According to ML-DFT (r2SCAN), Sr₂CuNbAs₄ [Amm2, #38] has a reflectivity at 450 nm of 38.4 %. At the ML-r2SCAN+rVV10 level, Y₄SbAgSe₂ [P2/m, #10] shows a reflectivity at 450 nm of 32.1 %.